Properties predicted by machine learning for known or invented materials:

| Formula | Theory | Remark | Φ_Bn [eV] |
|---|---|---|---|
| Mo(110)/h-BN monolayer contact | ML-r2SCAN+rVV10 with HSE06 band edges | this method failed a lab check | 2.07 |
| Ga(010)/PdS₂ monolayer contact | ML-r2SCAN+rVV10 with HSE06 band edges | this method failed a lab check | 0.63 |
| monolayer SnS on Pt3Sn(111) | ML-r2SCAN+rVV10 with HSE06 band edges | this method failed a lab check | 1.07 |
| Os(101̄0)/Sb₂Te₃ monolayer contact | ML-r2SCAN+rVV10 with HSE06 band edges | this method failed a lab check | -0.06 |
| VTe₂/MoSe₂ monolayer contact | ML-r2SCAN+rVV10 with HSE06 band edges | this method failed a lab check | 1.03 |
| HfN(100)/h-BN monolayer contact | ML-r2SCAN+rVV10 with HSE06 band edges | this method failed a lab check | 0.75 |
| HfSiS/TiS₃ monolayer contact | ML-r2SCAN+rVV10 with HSE06 band edges | this method failed a lab check | 0.30 |
| Rh(111)/SnS₂ monolayer contact | ML-r2SCAN+rVV10 with HSE06 band edges | this method failed a lab check | 0.43 |